Surrogate-model predictions

1. sapphire (alumina), defect pair of a P-for-O substitution and a Si-for-Al substitution: ML-predicted HSE06 (remark: shallow levels aren't counted) transition level above valence band (+3/+2) 1.55 eV
2. monoclinic HfO2 (space group P21/c), interstitial F next to interstitial Li: ML-estimated HSE06 (remark: shallow levels aren't counted) transition level above valence band (0/-2) 5.68 eV
3. zircon-type ZrSiO4, defect pair of a Ca-for-Si substitution and a Mg-for-Zr substitution: ML-HSE06 (remark: shallow levels aren't counted) transition level above valence band (-1/-2) 1.53 eV
4. wurtzite GaN (space group P63mc), S on N's site next to interstitial Be: surrogate HSE06 (remark: shallow levels aren't counted) transition level above valence band (+3/+1) 2.82 eV
5. 4H-silicon carbide (space group P6_3mc), defect pair of a Cr-for-C substitution and a vanadium-for-Si substitution: ML-HSE06 (remark: shallow levels aren't counted) transition level above valence band (0/-1) 2.35 eV